Na₅Si₃O₁₂ (R32), calculated at 300 K / ML-r2SCAN / four phonon percent of heat carrying phonons scattering 23
Mg2ZnTe3 (Cc), interstitial H, in the growth that favours it most / ML-r2SCAN+rVV10 with HSE06 band edges (remark: further charges may be stable) / formation energy with Fermi level at valence band top (charge +1) 0.9 eV
scandium protactinium tin oxide (ScPaSn₂O₈) (I4̄m2) / ML-r2SCAN / r2SCAN gap without the coupling 3.4 eV
LaAl₂BiPd₃ intermetallic (P4₂/mnm) / ML-r2SCAN / interband ε2 (5 eV) 7.5
K₂La₂Lu₆Ti₃Mo₆O₃₁ (P1̄) / ML-r2SCAN+U and HSE06 / refractive index 2.3
Fe4Ge3O10 (R3) / ML-r2SCAN+U / distance to the next conduction band of its spin 0.9 eV
lithium aluminum chloride (Li₆AlCl₉) (P3̄1m) / ML-r2SCAN+rVV10 shifted to the HSE06 gap / efficiency of an ideal solar cell 0.5 μm thick by direct absorption 0 %
Fe₃Sb₄Ga (P4/mmm) / ML-r2SCAN / spin polarisation at Fermi level -9 %
calcium manganese nickel fluoride (Ca₂MnNi₆F₁₈) (R3) / ML-r2SCAN+U and HSE06 / largest shear d 3.0 pC/N
Ge₂P₂S₆ (Pc) / ML-r2SCAN+rVV10 / hole density of states mass 2.6 m_e
Na₆Sn₂Ga intermetallic (P3̄m1) / ML-r2SCAN / reflectance (550 nm) 50 %
cubic GeTe(100) on top of SrS(100), coincidence cell 2 / ML-r2SCAN+rVV10 / interface dipole 1.1 eV
Zn2FeCr2Nb(PO4)6 (P1) / ML-r2SCAN+U / net moment 0.09 μB/atom
Y₆Mg₂₃Ru intermetallic (Fm3̄m) / ML-r2SCAN / interband ε2 (0.75 eV) 81
Mn4Nb4Al3PtRh3 (R-3m) / ML-r2SCAN / lowest plasmon 18 eV
Zr₄SiC₃ (P3m1) / ML-r2SCAN / interband ε2 (1.5 eV) 21